Estimated by a model fitted to DFT

## θ-Al2O3, As interstitial migration, net charge +5
estimated HSE06 results
migration barrier: 2.22 eV

## 4H-SiC, In interstitial migration, singly positive
ML-estimated r²SCAN results
migration barrier: 2.13 eV

## Si (space group Fd-3m), Fe migration by the vacancy mechanism, diamond-cubic, on Si's site, paired with a vacancy of Si, charge 0
ML-predicted r²SCAN results
migration barrier: 1.27 eV

## zircon-type HfSiO4, Br interstitial migration, triply positive
ML-estimated HSE06 results
migration barrier: 1.3 eV

## Ge, Se interstitial migration, doubly negative
estimated r²SCAN results
migration barrier: 1.11 eV

## monoclinic HfO2, Co interstitial migration, singly positive
ML-predicted r²SCAN results
migration barrier: 2.82 eV